Surrogate-model predictions

| Compound | Symmetry | Case | Functional | Remark | Result |
|---|---|---|---|---|---|
| monoclinic Ga2O3 | - | fluorine-rhenium pair (F_i–Re_Ga) | surrogate DFT-HSE06 | - | pair binding energy (Re_Ga^0 + F_i^-1 -> (Re_Ga–F_i)^-1, positive means attraction) 0.3 eV |
| ferroelectric orthorhombic HfO2 | - | oxygen-sodium pair (O_i–Na_Hf) | surrogate DFT-HSE06 | - | pair binding energy (neutral pair from neutral constituents, positive means attraction) 1.74 eV |
| Al2O3 (aluminum oxide) | R-3c, no. 167 | interstitial niobium diffusion, corundum, 2+ charge state | ML-estimated DFT-HSE06 | - | migration barrier 3.05 eV |
| GaN (gallium nitride) | - | vacancy-hafnium pair (V_N–Hf_Ga) | ML-estimated DFT-HSE06 | shallow levels aren't counted | trap level Et − Ev (+2/+1) 2.14 eV |
| anatase TiO2 | I41/amd, no. 141 | chromium-chromium pair (Cr_i–Cr_i) | surrogate DFT-HSE06 | shallow levels aren't counted | trap level Et − Ev (+8/+6) 1.07 eV |
| α-quartz SiO2 | P3221 | Ga on O's site next to Mg on Si's site | ML-estimated DFT-HSE06 | - | pair binding energy (neutral pair from neutral constituents, positive means attraction) 6.69 eV |
| beta-Si3N4 | - | yttrium-germanium pair (Y_Si–Ge_Si) | ML-estimated DFT-HSE06 | shallow levels aren't counted | trap depth Ec − Et (0/-1) 4.85 eV |
| ZnTe (zinc telluride) | - | fluorine-tantalum pair (F_i–Ta_Zn) | ML-predicted DFT-HSE06 | - | pair binding energy (Fermi level at the conduction band minimum, positive means attraction) -0.1 eV |
| cubic diamond (C) | - | oxygen-nitrogen pair (O_C–N_C) | surrogate DFT-HSE06 | - | pair binding energy (Fermi level at the valence band maximum, positive means attraction) 0.1 eV |
| rutile SnO2 | P42/mnm, no. 136 | iron-aluminum pair (Fe_i–Al_Sn) | surrogate DFT-HSE06 | - | pair binding energy (Al_Sn^-1 + Fe_i^+2 -> (Al_Sn–Fe_i)^+1, positive means attraction) 1.62 eV |
| bixbyite Y2O3 | - | zinc-lutetium pair (Zn_Y–Lu_Y) | surrogate DFT-HSE06 | - | pair binding energy (neutral pair from neutral constituents, positive means attraction) 0.17 eV |
| zinc-blende CdTe | F-43m | Cd on Te's site next to I on Te's site | ML-DFT-HSE06 | - | pair binding energy (neutral pair from neutral constituents, positive means attraction) 0.22 eV |
| HfZrO4 (hafnium zirconium oxide) | Pc, no. 7 | carbon-silicon pair (C_i–Si_Hf), ordered mixed crystal | ML-predicted DFT-HSE06 | - | pair binding energy (Si_Hf^0 + C_i^0 -> (Si_Hf–C_i)^0, positive means attraction) 1.88 eV |
| GaP (gallium phosphide) | - | selenium-nitrogen pair (Se_P–N_P) | ML-DFT-HSE06 | - | pair binding energy (neutral pair from neutral constituents, positive means attraction) 0.04 eV |
| TiSi2 | Fddd | Zr migration by the vacancy mechanism, C54, on Si's site, paired with a vacancy of Si | surrogate DFT-r2SCAN | - | migration barrier 1.53 eV |
| 3C-SiC | F-43m | In on C's site next to Pt on Si's site | ML-estimated DFT-HSE06 | - | pair binding energy (In_C^0 + Pt_Si^0 -> (In_C–Pt_Si)^0, positive means attraction) 1.77 eV |
| GaAs (gallium arsenide) | - | sulfur-manganese pair (S_As–Mn_Ga) | ML-predicted DFT-HSE06 | shallow levels aren't counted | trap level Et − Ev (+1/0) 0.03 eV |
| 2H-WSe2 | P63/mmc | C on Se's site next to Cd on W's site | ML-estimated DFT-HSE06 | - | pair binding energy (C_Se^0 + Cd_W^0 -> (C_Se–Cd_W)^0, positive means attraction) 0.81 eV |
| LaAlO3 | R-3c | Au migration by the interstitial mechanism, rhombohedral, charge +1 | surrogate DFT-HSE06 | - | migration barrier 1.14 eV |
| monoclinic ZrO2 | - | sodium-iron pair (Na_i–Fe_Zr) | ML-predicted DFT-HSE06 | - | pair binding energy (Fe_Zr^0 + Na_i^+1 -> (Fe_Zr–Na_i)^+1, positive means attraction) 0.41 eV |
| GaSb (gallium antimonide) | - | interstitial sulfur diffusion, 2- charge state | ML-predicted DFT-r2SCAN | - | migration barrier 1.12 eV |
| 2H-WS2 | P63/mmc, no. 194 | silicon-barium pair (Si_S–Ba_W) | surrogate DFT-HSE06 | - | pair binding energy (Ba_W^0 + Si_S^0 -> (Ba_W–Si_S)^0, positive means attraction) 1.49 eV |
| bixbyite In2O3 | Ia-3, no. 206 | scandium-germanium pair (Sc_In–Ge_In) | surrogate DFT-HSE06 | - | pair binding energy (neutral pair from neutral constituents, positive means attraction) 0.03 eV |
| zinc-blende AlAs | F-43m | La on Al's site next to Ta on Al's site | ML-estimated DFT-HSE06 | - | pair binding energy (La_Al^0 + Ta_Al^+2 -> (La_Al–Ta_Al)^+2, positive means attraction) 0.12 eV |